Values estimated by a neural network for known or invented materials (not simulated directly)

AlHfBO5 (space group C2/c) / ML-r2SCAN with spin–orbit coupling / spin splitting of the conduction band: 0.0 meV
K2Sr(CO3)2 (space group R-3m) / ML-r2SCAN shifted to the HSE06 gap / n⊥c (λ = 589 nm): 1.62
SnSeS (space group P3m1) / ML-DFT-HSE06 / below-gap reflectance: 0.215
ScTi5Nb6 (space group Immm) / ML-DFT-r2SCAN / Im ε_inter at ħω = 1.25 eV: 31.7
Ti2WP2 (space group P4/mbm) / ML-DFT-r2SCAN / σ_abs/V for a small spherical nanoparticle in water at λ = 700–1350 nm: 4.43 μm²/μm³
TiV3(SiO4)6 (space group R3) / ML-r2SCAN+U / estimated slope of the minimum direct gap vs. ln(V/V0): -0.44 eV
MnV2O2Cl6 (space group P1) / ML-r2SCAN+U and HSE06 / largest squared thickness coupling factor: 4.21 %
Cu6Cd3SnGe2S12 (space group I-42m), neutral v_S / ML-DFT-r2SCAN / vacancy-induced change in total magnetic moment: -0.002 μB
Ti6O(10-10)/La2O2Se(0001) stack / ML-r2SCAN+rVV10 / minimum atom–atom distance between film and substrate: 1.95 Å
Cu2ZnF6 (space group C2/c) / ML-r2SCAN+U / energy difference from the first conduction band to the next with the same spin: 0.02 eV
LaCa3 (space group Fm-3m) / ML-DFT-r2SCAN / TD: 204 K
GaNi8P2 (space group C2/m) / ML-DFT-r2SCAN / optical reflectivity R at 450 nm: 48.6 %
K2Li2PuSe4 (space group C2/m) / ML-r2SCAN+rVV10 shifted to the HSE06 gap / energy at which direct absorption first reaches 1 per micrometre: 1.58 eV
F-43m InAs(100) on Fm-3m SrO(100) / ML-r2SCAN+rVV10 / minimum atom–atom distance between film and substrate: 2.18 Å
NiFeTh3N5 (space group C2/m) / ML-r2SCAN+rVV10 / cohesive energy including spin-orbit coupling: 6.45 eV per atom
LiMn2(AsO4)2 (space group P21) / ML-r2SCAN+U / energy difference from the first conduction band to the next with the same spin: 0.38 eV